# Learned estimates of DFT results (not first-principles results)

We ran ML-HSE06 hybrid DFT on tetragonal rubidium hexafluorogermanate(1 0 2) surface (I-42m) (from the bulk band edges) and found that its VBM depth below vacuum is 9.98 eV.